Estimates for ideal, clean interfaces

{"formula": "film of cubic Au (111) on trigonal Tm2O2S (0001)", "xc": "surrogate r2SCAN+rVV10", "remark": "this method failed a lab check: work of separation", "work of separation [J/m²]": 0.77}
{"formula": "film of cubic RuAl (100) on tetragonal CdSnP2 (110)", "xc": "surrogate r2SCAN+rVV10", "remark": "this method failed a lab check: work of separation", "work of separation [J/m²]": 4.23}
{"formula": "film of tetragonal VNi3 (112) on tetragonal CuGaSe2 (101)", "xc": "surrogate r2SCAN+rVV10", "remark": "this method failed a lab check: work of separation", "work of separation [J/m²]": 2.17}
{"formula": "film of tetragonal CuAl2 (211) on cubic Ir (111)", "xc": "surrogate r2SCAN+rVV10", "work of separation [J/m²]": 4.69}
{"formula": "film of tetragonal Fe2B (101) on cubic Cu (100)", "xc": "surrogate r2SCAN+rVV10", "work of separation [J/m²]": 3.36}
{"formula": "film of cubic Cu3NbS4 (110) on orthorhombic CaZrO3 (100)", "xc": "surrogate r2SCAN+rVV10", "work of separation [J/m²]": 1.01}
{"formula": "film of hexagonal BaAl2O4 (0001) on monoclinic La2Si2O7 (001)", "xc": "surrogate r2SCAN+rVV10", "work of separation [J/m²]": 2.1}
{"formula": "P63/mmc Ti(0001) on Cmce Ta3I7(001)", "xc": "surrogate r2SCAN+rVV10", "remark": "this method failed a lab check: work of separation", "work of separation [J/m²]": 0.87}
{"formula": "film of orthorhombic Ru2Si (100) on orthorhombic PtSi (101)", "xc": "surrogate r2SCAN+rVV10", "work of separation [J/m²]": 4.12}
{"formula": "film of orthorhombic Si2N2O (100) on monoclinic Te2O5 (001)", "xc": "surrogate r2SCAN+rVV10", "work of separation [J/m²]": 3.44}
{"formula": "film of cubic LaMg2 (110) on cubic ZrO2 (110)", "xc": "surrogate r2SCAN+rVV10", "remark": "this method failed a lab check: work of separation", "work of separation [J/m²]": 1.98}
{"formula": "film of cubic Ge (111) on orthorhombic Ca3GeO (110)", "xc": "surrogate r2SCAN+rVV10", "work of separation [J/m²]": 1.96}